Surrogate-model predictions for real and hypothetical materials (not simulated directly)

According to ML-r2SCAN meta-GGA, barium digermanide (BaGe$_2$) in F222, No. 22 (remark: without LO-TO splitting) has a highest optical phonon frequency at Γ of 231 1/cm.
At the ML-r2SCAN meta-GGA level, a neutral C monovacancy in C$_3$Hf$_2$Ti in Immm, No. 71 (C-rich conditions) shows a defect formation enthalpy ΔH$_f$ of 0.9 eV.
According to ML-HSE06 hybrid DFT, CaSn3O4 in Fm-3m has an E$_{form}$ of -1.6 eV per atom.
According to ML-r2SCAN meta-GGA, a dilute Rh solute in Pu in Im-3m has an E$_{sol}$ relative to the pure solute element of -1.0 eV.
According to ML-r2SCAN meta-GGA, Li2FeSiS4 in R3 has an isotopically pure average lattice thermal conductivity at 300 K (r2SCAN, BTE) of 5 W m-1 K-1.
At the ML-r2SCAN meta-GGA level, Cs$_3$Ge$_4$K$_3$Rb$_2$Zn$_4$ in P1, No. 1 shows a conduction-band effective mass of 0.8 mₑ.
At the ML-r2SCAN meta-GGA level, AlBa$_6$Ca in Pmm2, No. 25 shows a modulus of rigidity of 6 GPa.
According to ML-r2SCAN meta-GGA, a-HfO$_2$ covered by crystalline Sc$_3$Hf, with 4.5 interfacial O atoms per nm² (remark: a learned potential made the glass) has an unrelaxed work of adhesion of 3.9 J m⁻².